Estimates only: a machine-learned model predicted what each named method would give, and no value below is a calculation or measurement. Some random noise has been added.

For Rh(111) on rock salt-structured LiF(001) with sulfur at a dose of 2.3e14 cm^-2 between them (remark: this method failed a lab check: a work of adhesion's change between two substrates), estimated r²SCAN+rVV10 gives the interfacial work of separation as 0.5 J m-2.
The estimated DFT (r2SCAN) interface segregation energy (referenced to the dopant inside the semiconductor, negative if the best interface site attracts it) for an extra fluorine atom between lattice sites at the interface that SiGe(110) forms with V5Si3 (remark: an idealized interface) is -1.0 eV.
Q: What is the estimated DFT (r2SCAN) interfacial segregation energy for a single carbon atom replacing Si at an interface site in the ScRh3 (relaxed from COD 2310176)/Si(110) stack (remark: an idealized interface)? A: about -1.1 eV.
Entry for Ga2O3(100) (β-gallia type) coated with Cu(111), with 0.20 ML of fluorine at the boundary (remark: not checked against measurements): estimated DFT (r2SCAN) work of separation after relaxation = about 0.3 J m-2.
With the estimated hybrid DFT (HSE06) functional, the binding energy of the complex (positive = bound) for neutral defects for the Pt–Pd complex (Pt$_{Zr}$–Pd$_{Zr}$) in monoclinic zirconium oxide (P2$_1$/c, No. 14) works out to 0.66 eV.
System: a pair made of an Al interstitial defect and an Al interstitial defect in zinc-blende Si$_{0.5}$Ge$_{0.5}$ (F-43m, no. 216, alloy in an ordered configuration); functional: estimated hybrid DFT (HSE06); pairing energy (positive = bound) for neutral pair from neutral constituents: 0.8 eV.
Estimated hybrid DFT (HSE06) predicts the complex binding energy (neutral pair from neutral constituents, energy cost of separating the pair) for the vacancy–Cl complex (V_In–Cl_i) in CuAu-type InGaAs2 (ordered arrangement of the alloy atoms) to be about 1.7 eV.
Estimated r²SCAN+rVV10 predicts the relaxed film-substrate work of separation for Pt(111) on fluorite-structured SrF2(110) with 1.3e15 atoms/cm² of fluorine between them (remark: this method failed a lab check: a work of adhesion's change between two substrates) to be 0.8 J m-2.
For the pair binding energy (positive if bound) for neutral pair from neutral constituents of Ru on Ga's site next to interstitial Hf in zinc-blende GaAs (F-43m), estimated hybrid DFT (HSE06) yields 1.7 eV.
Property: relaxed work of separation (cost per unit area of detaching the film, with the impurity on the more favourable face); system: a layer of Nb(110) on a substrate of Ta-ended CuAl2-structured Ta2B(001) with 9.0e14 atoms/cm² of boron sandwiched between them (remark: this method has passed no lab check, and failed one on pairs that react); estimated r²SCAN+rVV10 value: about 5.2 J m-2.
